Estimated by a model fitted to DFT

Formula & Method & Remark & Work of separation [J/m2] \\
\hline
KF(100)/Sr2ZnN2(001) interface & estimated r²SCAN+rVV10 & - & 0.96 \\
ZrGe(010)/Ti5Se4(110) interface & estimated r²SCAN+rVV10 & - & 1.51 \\
hexagonal MoS2(0001)/Ag3PS4(100) interface & estimated r²SCAN+rVV10 & - & 0.25 \\
P6222 TaGe2(0001) on Fm-3m GeTe(111) & estimated r²SCAN+rVV10 & this method failed a lab check: work of separation & 1.41 \\